Surrogate-model predictions

{"formula": "rock-salt MgO", "case": "Nb on Mg's site next to interstitial Cr", "xc": "ML-predicted HSE06", "binding energy associated with Nb_Mg(0) + Cr_i(0) → Nb_Mg–Cr_i(0) [eV]": 1.12}
{"formula": "β-Si3N4", "case": "Ge_Si-P_Si complex", "xc": "ML-predicted HSE06", "binding energy (positive if they attract) (Ge_Si(0) + P_Si(-1) → Ge_Si–P_Si(-1)) [eV]": 0.29}
{"formula": "θ-Al2O3", "case": "complex of bromine in place of one oxygen atom and silicon in place of one aluminum atom", "xc": "surrogate HSE06", "complex binding energy for total charge 0 [eV]": 1.77}
{"formula": "wurtzite AlN", "case": "complex of Cl occupying one N site and Ti occupying one Al site at nearest-neighbour separation", "xc": "ML-estimated HSE06", "binding energy (positive if they attract) (Cl_N(0) + Ti_Al(-1) → Cl_N–Ti_Al(-1)) [eV]": 1.07}
{"formula": "diamond cubic Si", "sg": "Fd-3m", "case": "Mg on Si's site next to interstitial C", "xc": "ML-estimated HSE06", "association energy for Mg_Si(0) + C_i(+1) → Mg_Si–C_i(+1) [eV]": 2.03}
{"formula": "wurtzite GaN", "case": "single Li interstitial directly beside an interstitial Ni atom", "xc": "ML-estimated HSE06", "binding energy for Li_i(+1) + Ni_i(+2) → Li_i–Ni_i(+3) [eV]": -0.87}
{"formula": "monoclinic HfO2", "sg": "P21/c", "case": "Ti on the Hf site next to an extra, interstitial Cu atom", "xc": "ML-HSE06", "binding energy (positive if they attract) (Ti_Hf(-1) + Cu_i(-1) → Ti_Hf–Cu_i(-2)) [eV]": 0.27}
{"formula": "cuprite Cu2O", "case": "C_O-C_i pair", "xc": "estimated HSE06", "binding energy associated with C_O(0) + C_i(+2) → C_O–C_i(+2) [eV]": 2.71}
{"formula": "germanium", "case": "P_Ge substitutional defect with substitutional Zn on the Ge site as its nearest neighbour", "xc": "ML-HSE06", "binding energy (positive if they attract) (P_Ge(+1) + Zn_Ge(-2) → P_Ge–Zn_Ge(-1)) [eV]": 0.9}
{"formula": "CaF2", "sg": "Fm-3m", "case": "O substituting for F and a vacant Ca site side by side", "xc": "ML-estimated HSE06", "fixed-charge binding energy for O_F(+1) + v_Ca(0) → O_F–v_Ca(+1) [eV]": 2.71}
{"formula": "bulk 2H-WS2", "case": "C-on-S substitution adjacent to Sc occupying one W site", "xc": "surrogate HSE06", "binding energy (positive if they attract) (C_S(0) + Sc_W(-1) → C_S–Sc_W(-1)) [eV]": 0.39}
{"formula": "3C-SiC", "case": "nearest-neighbor pair of a platinum atom occupying a carbon site and boron at a silicon site", "xc": "ML-HSE06", "binding energy with pair and constituents neutral [eV]": 3.21}
{"formula": "ZnTe", "sg": "F-43m", "case": "one Mo atom in place of a host Zn atom and one Ge atom in place of a host Zn atom side by side", "xc": "ML-estimated HSE06", "binding energy (positive if they attract) (between neutral defects) [eV]": 0.19}
{"formula": "zinc-blende CdTe", "sg": "F-43m", "case": "complex of the Ag_Cd substitutional defect and the W_Cd substitutional defect at nearest-neighbour separation", "xc": "surrogate HSE06", "binding energy for E_F pinned at mid-gap [eV]": 0.46}
{"formula": "diamond", "case": "P on C's site next to interstitial F", "xc": "ML-estimated HSE06", "association energy for P_C(+1) + F_i(-1) → P_C–F_i(0) [eV]": 0.97}
{"formula": "rhombohedral LaAlO3", "case": "1NN complex of I at a site normally held by O with the Hf-on-Al substitution", "xc": "ML-predicted HSE06", "binding energy of the neutral pair [eV]": -0.02}